Ga5Sc2Li3Te3S9 [Pm, monoclinic] by ML-DFT (r2SCAN) -> hole effective mass along c 5 m₀
K2P3 [Fmmm, orthorhombic] by ML-r2SCAN+rVV10 -> hole effective mass along c 1.8 m₀
GaIn7Al21Te42S [P2_1/c, monoclinic] by ML-r2SCAN+rVV10 -> hole effective mass along c 5 m₀
Mn2Rb3F7 [I4/mmm, tetragonal] by ML-r2SCAN+U -> hole effective mass along c 19 m₀
ordered Rb0.8Li0.2Br [I4/m, tetragonal] by ML-r2SCAN+rVV10 -> hole effective mass along c 4 m₀
TlNi2GeO3(AsO4) [P-3] by ML-r2SCAN+U -> hole effective mass along c 5 m₀
Cu2BeO3 [Pmmn, orthorhombic] by ML-DFT (r2SCAN) -> hole effective mass along c 12 m₀
HfLa2SrN4 [Cmcm, orthorhombic] by ML-DFT (r2SCAN) -> hole effective mass along c 1.8 m₀